Crystal & Symmetry & System & Method & Remark & Result \\
\hline
RbTiV$_{3}$Co$_{2}$S$_{6}$ & P2$_{1}$/m & - & ML-r2SCAN & - & predicted band gap 0.0 eV \\
Sr6CaAl4Pd5 & Pbcm & - & ML-r2SCAN & - & plasma frequency 2.1 eV \\
Sr3NF3 & Pm-3m & at 300 K & ML-r2SCAN & - & isotopically pure lattice thermal conductivity 5 W/(m K) \\
Co$_{2}$Ga (01-12) surface & P-3m1 & - & ML-r2SCAN & - & work function 4.7 eV \\
Ba3CaTiWO9 & P63mc & - & ML-r2SCAN & - & hole mass 4 m_e \\
Rb$_{2}$V$_{5}$AgO$_{14}$ (031) surface & Amm2 & - & an ML model of the study of adsorption in HSE06+D4 (starting from r2SCAN's structures) & - & adsorption energy of F by HSE06+D4 0.9 eV \\
Bi$_{2}$OsO$_{6}$ (01-1) surface & P-1 & - & an ML model of the study of adsorption in HSE06 (starting from r2SCAN's structures) & - & adsorption energy of OH by HSE06 1.3 eV \\
Fm-3m Cu(111) deposited on Pnma SrIn$_{2}$O$_{4}$(100) & - & - & ML-r2SCAN+rVV10 with HSE06 band edges & this method failed a lab check & electron barrier 0.7 eV \\
amorphous SiO$_{2}$/HfO$_{2}$ with a mixed-oxide dipole layer (75% Ga, 25% U) & - & - & ML-r2SCAN & a learned potential made the glass; this method failed a lab check; the HfO2 is largely crystalline & threshold shift 0.07 V \\
Ge$_{38}$Si$_{8}$Se$_{54}$ glass (at.%) & - & - & an ML model of a learned potential & - & density 4.3 g/cm³ \\
CaYMnNbO$_{6}$ (111) surface & Pc & - & ML-r2SCAN+U & - & surface energy 1.2 J/m2 \\
VMnCoAl & P4mm & - & ML-r2SCAN & - & shear modulus 131 GPa \\
Ho$_{2}$MgGeO$_{6}$ & P2$_{1}$/c & Ho hopping between interstitial positions, ion charge: 2, path: the easiest & ML-HSE06 on a learned potential's paths & - & migration barrier 1.4 eV \\
HfZrTiSn & P6$_{3}$/m & - & ML-r2SCAN & - & shear modulus 52 GPa \\
a-SiO$_{2}$ covered by largely disordered Tc$_{3}$Pb & - & - & ML-r2SCAN & a learned potential made the glass & unrelaxed work of separation 0.3 J/m² \\
R-3m KLaTe2(10-11) on Pnma MgB4(001) & - & - & ML-r2SCAN+rVV10 with HSE06 band edges & - & valence offset (film less substrate) -1.3 eV \\
TiN(110)/single-layer PbI$_{2}$ junction & - & - & ML-r2SCAN+rVV10 with HSE06 band edges & this method failed a lab check & electron barrier 0.6 eV \\
Al$_{2}$O$_{3}$–Ta$_{2}$O$_{5}$–HfO$_{2}$ glass (34.4 mol% Al$_{2}$O$_{3}$, 25.6 mol% Ta$_{2}$O$_{5}$, 40 mol% HfO$_{2}$) & - & - & ML-r2SCAN+rVV10 & a learned potential made the glass & Young's modulus 128 GPa \\
P6$_{3}$/mmc Re(10-10) deposited on P-3m1 Rb$_{2}$PtC$_{2}$(10-10) & - & - & ML-r2SCAN+rVV10 with HSE06 band edges & this method failed a lab check & electron barrier 0.5 eV \\
Pt(001) on TaSi2(10−11) (C40 structure) & - & - & ML-r2SCAN+rVV10 & this method failed a lab check & work of separation 4.9 J/m² \\
Sr$_{4}$ZnCdW$_{2}$O$_{12}$ (001) surface & C2/m & from the bulk band edges & ML-r2SCAN+U & - & ionization energy 4.8 eV \\
In$_{4}$C (221) surface & Pmma & - & ML-r2SCAN & - & work function 3.9 eV \\
ScHfTiB$_{6}$ & P-6m2 & Ti and Hf on each other's sites, charge: 0 & ML-r2SCAN & - & energy to exchange two nearby atoms 0.1 eV \\
Si$_{8}$Sb$_{9}$S$_{83}$ glass (at.%) & - & - & ML-r2SCAN+D3 & a learned potential made the glass & predicted gap without tail states 2.1 eV \\
CaPt$_{3}$Si & P4mm & - & ML-r2SCAN & - & bulk modulus 155 GPa \\
Al$_{2}$O$_{3}$–SrO–MgO glass (50.4 mol% Al$_{2}$O$_{3}$, 30.1 mol% SrO, 19.5 mol% MgO) & - & - & ML-r2SCAN+rVV10 & a learned potential made the glass & formation energy -3.2 eV/atom \\
YCoWO$_{5}$ & P1 & - & ML-r2SCAN & - & shear modulus 55 GPa \\
Hg$_{4}$BeSe$_{5}$ & I-4 & Be$_\text{i}$ & ML-HSE06 & further charges may be stable & transition level above valence band (+1/0) 0.6 eV \\
Ge/Al$_{0.1875}$Ga$_{0.8125}$As$_{0.5625}$P$_{0.4375}$ heterojunction on a (110) Si$_{0.25}$Ge$_{0.75}$ substrate & - & - & ML-HSE06+SOC & this method failed a lab check & hole barrier from the first layer into the second 0.9 eV \\
NiWCr$_{4}$ (10-10) surface & P6$_{3}$mc & - & ML-PBEsol & - & work function 4.6 eV \\
Mg$_{4}$Te$_{3}$S (100) surface & Pmn2$_{1}$ & - & ML-r2SCAN+rVV10 & - & ionization energy 6.2 eV \\
AsS$_{2}$ & P2$_{1}$ & F$_\text{S}$, at the allowed chemical potentials that minimize its formation energy & ML-r2SCAN+rVV10 with HSE06 band edges & further charges may be stable & formation energy with Fermi level in mid gap 1.0 eV \\